Machine-learning estimates, not calculations

a ScVO<sub>4</sub>(100)/TbAsO<sub>4</sub>(100) stack was studied in ML-r2SCAN+rVV10, where its interfacial work of separation equals 1.72 J/m^2.
Within ML-r2SCAN+rVV10, a MoP(10-11)/CsS(011) stack (remark: this method failed a lab check: work of separation) is found to have an interfacial work of separation of 0.72 J/m^2.
Within ML-r2SCAN+rVV10, a Bi<sub>2</sub>O<sub>2</sub>S(110)/Ge(100) stack is found to have an interfacial work of separation of 0.83 J/m^2.
Within ML-r2SCAN+rVV10, a PtSn(10-10)/Ge(110) stack (remark: this method failed a lab check: work of separation) is found to have an interfacial work of separation of 2.06 J/m^2.
Within ML-r2SCAN+rVV10, a CdTe(110)/BAs(110) stack is found to have an interfacial work of separation of 0.69 J/m^2.
a film of Os(0001) on CaSnO<sub>3</sub>(001) was studied in ML-r2SCAN+rVV10 (remark: this method failed a lab check: a work of adhesion's change between two substrates), where its interfacial work of separation equals 2.07 J/m^2.
Within ML-r2SCAN+rVV10, a NiSi<sub>2</sub>(110)/Cr(110) stack is found to have an interfacial work of separation of 3.74 J/m^2.
Within ML-r2SCAN+rVV10, R-3 BiI3(0001) on Cmcm BaCu4S3(010) is found to have an interfacial work of separation of 0.33 J/m^2.
an Ag<sub>3</sub>Sn(001)/WSi<sub>2</sub>(101) stack was studied in ML-r2SCAN+rVV10, where its interfacial work of separation equals 1.88 J/m^2.
a film of CuPd(110) on B-terminated HfB<sub>2</sub>(0001) was studied in ML-r2SCAN+rVV10 (remark: this method has passed no lab check, and failed one on pairs that react), where its interfacial work of separation equals 4.11 J/m^2.
a RbAu(110)/t-HfO<sub>2</sub>(100) stack was studied in ML-r2SCAN+rVV10, where its interfacial work of separation equals 0.7 J/m^2.
a film of Cr(110) on VSi<sub>2</sub>(0001) was studied in ML-r2SCAN+rVV10 (remark: this method has passed no lab check, and failed one on pairs that react), where its interfacial work of separation equals 4.71 J/m^2.